Output of a DFT surrogate for possibly hypothetical materials (not simulated directly):

[ML-r2SCAN+rVV10] Ba2GaBiP (space group P21/m): G = 12.7 GPa